Formula; Symmetry; System; Method; Remark; Result
amorphous Si93V3Al4 oxynitride with 39% N; -; -; ML-HSE06; a learned potential made the glass; predicted E_gap (incl. tail states) 3.69 eV
amorphous SiB0.124 (ρ = 2.199 g/cm³); -; -; ML-r2SCAN+rVV10; a learned potential made the glass; formation energy E_f 0.32 eV per atom
Li3Si7AgSn2Ge3As12; I222; -; ML-r2SCAN+rVV10; -; predicted energy gap 0.86 eV
monoclinic Co3NiB4; Pm; -; ML-r2SCAN; -; ρ(300 K) 30.1 micro-ohm cm
GeSe(100)/Si(100) junction, fit 2; -; -; ML-r2SCAN+rVV10 with HSE06 band edges; -; ΔE_v (GeSe relative to Si) -0.14 eV
MgF2(100)/CdTe(110) junction; -; -; ML-r2SCAN+rVV10 with HSE06 band edges; -; ΔE_v (MgF2 relative to CdTe) -5.74 eV
monoclinic C18H32BaN6O8; C2; oxygen-site vacancy; ML-DD-RSH-CAM; further charges may be stable; (1+/0) donor level above the valence band 3.56 eV
Ti(0001) on Si-ended CoSi(111) (FeSi structure); -; -; ML-r2SCAN+rVV10; this method failed a lab check; W_sep 4.84 J/m²
monoclinic Ba2Sr2BiAsO; Cc; -; ML-HSE06; -; predicted energy gap 1.35 eV
rhombohedral Os3Si2(11-20) slab; R-3; -; ML-r2SCAN; -; work function Φ 4.99 eV
tetragonal La16V3Ag6Ru5; I4mm; -; ML-r2SCAN; -; enthalpy of formation -0.17 eV per atom
NaNbO3; R-3; -; ML-r2SCAN+rVV10; -; modulus of elasticity in shear 45.0 GPa
interface of In0.875Ga0.125As0.4375P0.5625 with Ga0.375In0.625As, strained to In0.375Al0.625As (001); -; -; ML-HSE06 with spin–orbit coupling; this method failed a lab check; ΔE_v (In0.875Ga0.125As0.4375P0.5625 relative to In0.625Ga0.375As) -0.23 eV
AlBaSe3; C2; -; ML-r2SCAN; -; ε_elec from r2SCAN 5.43
trigonal Ga2Ag3Bi5Au4; P31m; -; ML-HSE06; -; predicted energy gap 0.00 eV
Sb(0001) on NaTaO3(120) (orthorhombic perovskite structure); -; -; ML-r2SCAN+rVV10; this method failed a lab check; W_sep 0.21 J/m²